Formula & Theory & Remark & Conduction-band offset (second layer minus the first layer) [eV] \\
\hline
junction between Al$_{0.875}$Ga$_{0.125}$As$_{0.9375}$Sb$_{0.0625}$ and MgTe on a (001) GaAs substrate & ML-HSE06 + spin-orbit coupling & this method failed a lab check & 0.10 \\
Al0.625Ga0.375As/Al0.8125Ga0.1875As on In0.375Al0.625As(001) & ML-HSE06 + spin-orbit coupling & this method failed a lab check & -0.08 \\
junction between Ga$_{0.25}$Al$_{0.75}$As and AlP$_{0.3125}$As$_{0.6875}$ on a (001) GaAs substrate & ML-HSE06 + spin-orbit coupling & this method failed a lab check & -0.29 \\
junction between AlP$_{0.8125}$As$_{0.1875}$ and Ga$_{0.625}$Al$_{0.375}$P on a (001) GaP substrate & ML-HSE06 + spin-orbit coupling & this method failed a lab check & 0.39 \\
junction between AlP$_{0.8125}$As$_{0.1875}$ and ZnSe on a (110) GaAs$_{0.6875}$P$_{0.3125}$ substrate & ML-HSE06 + spin-orbit coupling & this method failed a lab check & 0.14 \\
junction between Ge$_{0.1875}$Si$_{0.8125}$ and Sn$_{0.09375}$Si$_{0.90625}$ on a (110) Ge substrate & ML-HSE06 + spin-orbit coupling & this method failed a lab check & 0.00 \\
Si0.75Ge0.25/Si0.65625Ge0.34375 on Si0.21875Ge0.78125(001) & ML-HSE06 + spin-orbit coupling & this method failed a lab check & 0.09 \\
CdS0.3125Se0.6875/In0.875Ga0.125Sb on GaAs(110) & ML-HSE06 + spin-orbit coupling & this method failed a lab check & 0.11 \\